Surrogate-model predictions

* R-3m SrCN2(11-20) on I-42d ZnGeAs2(101): ML-r2SCAN+rVV10 work of separation 0.7 J/m²
* Au(001) on YF3(010) (β-YF3 structure): ML-r2SCAN+rVV10 (remark: this method failed a lab check: a work of adhesion's change between two substrates) work of separation 0.4 J/m²
* CsCl-type ErMg(100) on a tetragonal WSi2(110) substrate: ML-r2SCAN+rVV10 work of separation 3.3 J/m²
* P213 CoSi(110) on Pm-3m HoMg(110): ML-r2SCAN+rVV10 work of separation 3 J/m²